ML-r2SCAN+rVV10 gives SnS (100) covered by RbCl (100) (remark: this method failed a lab check) a work of separation (WoS) of 0.26 J/m2.